Machine-learning estimates, not calculations

1. 4H-SiC, S at a site normally held by C and Mn substituting for Si side by side: estimated HSE06 stabilization energy of the pair in Mn_Si(-1) + S_C(+2) → Mn_Si–S_C(+1) 1.76 eV
2. bixbyite In2O3, Zn on the In sublattice next to Be occupying one In site: ML-HSE06 (remark: shallow levels aren't counted) transition level below conduction band (+1/0) 1.71 eV